Estimated by a model fitted to DFT

According to ML-estimated hybrid DFT (HSE06), the complex formed by a tungsten dopant on a gallium site and the chlorine interstitial in beta-gallia has a binding energy Eb ((W(Ga)–Cl(i))^{+2} from W(Ga)^{+1} + Cl(i)^{+1}, positive means attraction) of 0.15 eV.
At the estimated hybrid DFT (HSE06) level, the complex formed by an iodine dopant on an oxygen site and a sulfur dopant on an oxygen site in sapphire (aluminium oxide) shows a binding energy Eb ((I(O)–S(O))^{+5} from I(O)^{+2} + S(O)^{+3}, positive means attraction) of -0.31 eV.
At the ML-predicted hybrid DFT (HSE06) level, the complex formed by a lithium dopant on a molybdenum site and the lithium interstitial in molybdenite (molybdenum(IV) sulfide) [P63/mmc] shows a binding energy Eb (Fermi level at the conduction band minimum, positive means attraction) of 1.73 eV.
At the surrogate hybrid DFT (HSE06) level, the complex formed by an iodine dopant on an oxygen site and the fluorine interstitial in α-quartz silicon dioxide (remark: shallow levels aren't counted) shows a (+2/+1) level relative to the valence band maximum of 0.56 eV.
At the estimated hybrid DFT (HSE06) level, the complex formed by the fluorine interstitial and the nitrogen interstitial in monoclinic zirconium oxide shows a binding energy Eb ((F(i)–N(i))^{+1} from F(i)^{-1} + N(i)^{+2}, positive means attraction) of 1.15 eV.
According to ML-hybrid DFT (HSE06), N on O's site next to S on O's site in Si2N2O [Cmc21] has a binding energy Eb (Fermi level at the conduction band minimum, positive means attraction) of -0.56 eV.
At the ML-hybrid DFT (HSE06) level, the complex formed by a substitutional lanthanum impurity and a substitutional phosphorus impurity in diamond cubic silicon [Fd-3m] shows a binding energy Eb (neutral defects, positive means attraction) of 1.63 eV.
According to estimated hybrid DFT (HSE06), the complex formed by a lutetium dopant on a hafnium site and the nitrogen interstitial in monoclinic hafnium dioxide [P21/c] (remark: shallow levels aren't counted) has a (+1/0) level relative to the valence band maximum of 2.24 eV.